Neural-network predictions for known or invented materials (not calculations):

With ML-r²SCAN+rVV10, we obtain for Be6 Cu2 Pd1 (Imma) a cohesive energy of the solid of 4.26 eV/atom.
With ML-r²SCAN, we obtain for Co4 Fe15 Ir8 Sn3 (I-42m) a lowest plasmon energy of 20.2 eV.